Machine-learning estimates for known or invented materials:

ML-r2SCAN+rVV10 run on bilayer of TaS2Br2 (remark: this method failed a lab check) finished: interlayer separation energy = 0.22 J m-2
ML-r2SCAN meta-GGA run on Ca2HfRe4W2O24 (P21/c) finished: high-frequency relative permittivity = 3.1
ML-HSE06 hybrid DFT run on NaTeP (P63mc) finished: high-frequency relative permittivity = 8.0
ML-r2SCAN meta-GGA run on OsSb2 (Fddd) finished: high-frequency relative permittivity = 22